Estimates, from a fitted model

# ML-estimated Knoop hardness [GPa]; ML-estimated total thermal conductivity [W/mK]; ML-estimated formation enthalpy [eV/atom]; ML-estimated volume modulus [gigapascals]; ML-estimated volume per atom V₀ [Å³]
TaMoC2 18.6 29.1 -0.40 339 10.67
ScCo3 3.75 25.3 -0.27 141 13.05
SbRu3 5.6 17.0 -0.01 223 15.10
Mg2.99Mn0.01Sb0.29Bi1.7Te0.01 0.62 1.18 -0.36 41.3 27.4
LuMgAg4 2.42 57 -0.23 84 18.91
Zr2Ti0.7Pd0.3C 9.1 11.6 -0.72 140 16.77
NbCo3 7.7 43.3 -0.15 217 12.22
Zr0.7Y0.3O1.926 (Fm-3m) 11.5 2.51 -3.84 167 12.12
Sn4Se 1.17 12.1 -0.21 46.9 27.5
Cs3Zn6P5 3.23 1.81 -0.51 37.8 23.9
TbDySi 3.61 5.2 -0.72 67 25.2
DyNbSi2 9.4 16.0 -0.80 133 17.91
B4MnTb 21.8 16.1 -0.64 197 9.78
GdGa6Re4 6.5 9.6 -0.29 164 16.32
CoGe2 6.7 33.5 -0.14 143 14.39
Ti0.2W0.8C 28.4 42.3 -0.33 378 10.38
Ta4ReC3 13.0 34.8 -0.64 320 12.34
V2TiCr 3.97 23.7 -0.04 152 14.15
Zr7SnO12 12.5 3.83 -3.35 167 12.85
HoTi6 (Pm-3m) 2.05 13.7 -0.02 88 19.19
SrCl6 0.60 0.85 -1.23 12.2 28.9
Zr2AlS 4.48 21.1 -1.16 120 18.93
PtPd7 0.74 63 -0.03 208 14.82
Sr4S3Se 2.14 5.9 -2.44 53 27.9
Co5SiB2 (I4/mcm) 11.8 15.9 -0.34 225 9.44
NdIn6Co6 (P6/mmm) 6.3 8.9 -0.16 111 17.23
Ta3AgS8 3.14 3.28 -0.95 67 19.69
BaNi5 3.52 26.3 -0.07 107 15.07
Zr0.7Ta0.3B2 22.4 94 -1.00 251 9.78
Cr0.67Ni0.33 5.2 9.7 0.04 201 11.68
Mn0.928Ge0.072Ni (Pm-3m) 4.49 43.7 -0.21 132 12.55
Ho0.9Tb0.1CaS3 (P63cm) 3.13 1.60 -2.21 64 23.4